Machine-learning estimates, not calculations

surrogate hybrid DFT (HSE06) run on alpha-Al2O3, missing aluminum atom complexed with interstitial oxygen (v_Al–O_i) (remark: shallow levels aren't counted) finished: E(2+/1+) - E_VBM = 0.71 eV
ML-hybrid DFT (HSE06) run on Sc2O3 (Ia-3), Nb migration by the interstitial mechanism, bixbyite, charge +5 finished: migration barrier = 2.41 eV